Learned estimates of DFT results for known or invented materials (not first-principles results).

non-crystalline Se0.34As0.33Sb0.26Ga0.07
functional: ML-r²SCAN+D3
remark: a learned potential made the glass
form. energy: -0.11 eV per atom

non-crystalline silicon yttrium oxynitride (Si0.88Y0.12O1.27N0.446)
functional: ML-r²SCAN
remark: a learned potential made the glass
form. energy: -2.44 eV per atom

non-crystalline Si0.84La0.08Ti0.04Mg0.04Ox
functional: ML-r²SCAN
remark: a learned potential made the glass
form. energy: -2.99 eV per atom

non-crystalline silicon tantalum aluminum oxynitride (Si0.77Ta0.14Al0.09O1.12N0.603)
functional: ML-r²SCAN
remark: a learned potential made the glass
form. energy: -2.17 eV per atom

non-crystalline Si0.37Al0.34Ta0.29O1.98
functional: ML-r²SCAN
remark: a learned potential made the glass
form. energy: -2.97 eV per atom

non-crystalline Ta0.31Mg0.3Sr0.27Si0.12O1.58
functional: ML-r²SCAN
remark: a learned potential made the glass
form. energy: -3.08 eV per atom

non-crystalline La0.52Te0.43Mg0.05O1.69
functional: ML-r²SCAN
remark: a learned potential made the glass
form. energy: -2.52 eV per atom

non-crystalline silicon lanthanum tantalum oxynitride (Si0.66La0.29Ta0.05O0.94N0.627)
functional: ML-r²SCAN
remark: a learned potential made the glass
form. energy: -2.37 eV per atom

glassy Si-Mg-Sc-O-N (cation ratio Si:Mg:Sc = 64:30:6, N/(N+O) = 0.14)
functional: ML-r²SCAN
remark: a learned potential made the glass
form. energy: -2.67 eV per atom

non-crystalline As0.33Te0.27S0.2Ga0.11Sb0.09
functional: ML-r²SCAN+D3
remark: a learned potential made the glass
form. energy: -0.11 eV per atom

non-crystalline Te0.82As0.09Ga0.06Si0.03
functional: ML-r²SCAN+D3
remark: a learned potential made the glass
form. energy: 0.06 eV per atom

amorphous Si12Sb6Se82
functional: ML-r²SCAN+D3
remark: a learned potential made the glass
form. energy: -0.11 eV per atom

non-crystalline Si0.71Ti0.29Ox
functional: ML-r²SCAN
remark: a learned potential made the glass
form. energy: -2.94 eV per atom

non-crystalline S0.43Se0.3Si0.18Ge0.09
functional: ML-r²SCAN+D3
remark: a learned potential made the glass
form. energy: -0.36 eV per atom

non-crystalline Mg0.5Al0.45Y0.05O1.25
functional: ML-r²SCAN
remark: a learned potential made the glass
form. energy: -3.01 eV per atom

non-crystalline silicon strontium oxynitride (Si0.65Sr0.35O1.221N0.286)
functional: ML-r²SCAN
remark: a learned potential made the glass
form. energy: -2.69 eV per atom

non-crystalline silicon magnesium yttrium oxynitride (Si0.52Mg0.45Y0.03O1.023N0.341)
functional: ML-r²SCAN
remark: a learned potential made the glass
form. energy: -2.45 eV per atom

non-crystalline S0.77Ge0.18Si0.05
functional: ML-r²SCAN+D3
remark: a learned potential made the glass
form. energy: -0.22 eV per atom

amorphous Si67Sc33 oxide
functional: ML-r²SCAN
remark: a learned potential made the glass
form. energy: -3.13 eV per atom

non-crystalline S0.37Sb0.35Si0.28
functional: ML-r²SCAN+D3
remark: a learned potential made the glass
form. energy: -0.22 eV per atom

non-crystalline Te0.45S0.2Ge0.14Se0.12Si0.09
functional: ML-r²SCAN+D3
remark: a learned potential made the glass
form. energy: -0.14 eV per atom

non-crystalline Mg0.46Si0.27Y0.13Hf0.14O1.48
functional: ML-r²SCAN
remark: a learned potential made the glass
form. energy: -3.11 eV per atom

non-crystalline Te0.55Ga0.19Se0.16Si0.1
functional: ML-r²SCAN+D3
remark: a learned potential made the glass
form. energy: -0.17 eV per atom

amorphous S30Se70
functional: ML-r²SCAN+D3
remark: a learned potential made the glass
form. energy: 0.08 eV per atom